# Approximate values from a learned model for possibly hypothetical materials (not simulated directly)

| Formula | Theory | Remark | Separation work [J m⁻²] |
|---|---|---|---|
| Mo(110) on Ta-ended TaN(0001) (tungsten carbide structure) | ML-r²SCAN+rVV10 | this method failed a lab check | 6.00 |
| film of magnesium(0001) on yttrium disilicate (110) | ML-r²SCAN+rVV10 | this method failed a lab check | 0.69 |
| Sc(0001) on Si-ended Mo5Si3(110) (W5Si3 structure) | ML-r²SCAN+rVV10 | this method failed a lab check | 3.64 |
| film of nickel(001) on Mo-terminated dimolybdenum boride (001) | ML-r²SCAN+rVV10 | this method failed a lab check | 5.39 |